Machine-learning estimates, not calculations

[ML-HSE06] α-Al2O3, Ge replacing an Al atom beside a Be_Al substitution: energy released by the reaction Be_Al(0) + Ge_Al(+1) → Be_Al–Ge_Al(+1) = 0.24 eV
[ML-predicted HSE06] wurtzite GaN (space group P63mc), interstitial F next to interstitial Na: charge-conserving binding energy for F_i(0) + Na_i(+1) → F_i–Na_i(+1) = 0.47 eV
[ML-predicted HSE06] rock-salt MgO, nearest-neighbour configuration of a single Te atom replacing O and a single Cu atom replacing Mg: binding energy evaluated at the conduction band's bottom = 1.04 eV
[ML-HSE06] diamond-cubic Ge (space group Fd-3m), Bi_Ge-Fe_i pair: binding energy (positive if they attract) (Fermi level at mid-gap) = -0.06 eV
[ML-estimated HSE06] zircon-type hafnium orthosilicate, vanadium in an interstitial position paired with Te substituting for O: binding energy (> 0 is attractive) for Te_O^{×} + vanadium_i^{•••} -> (Te_O-vanadium_i)^{•••} = 0.77 eV
[ML-HSE06] low quartz (SiO2), Sn replacing a Si atom beside Ga substituting for Si: reaction energy gain for Ga_Si(-1) + Sn_Si(-1) → Ga_Si–Sn_Si(-2) = -1.11 eV
[surrogate HSE06] 4H-SiC, 1NN complex of interstitial N with a single Sc atom replacing Si: stabilization energy of the pair in Sc_Si(-1) + N_i(-1) → Sc_Si–N_i(-2) = 0.16 eV
[surrogate HSE06] ferroelectric orthorhombic HfO2, interstitial C as a nearest neighbour of Ca substituting for Hf: binding energy with pair and constituents neutral = 5.3 eV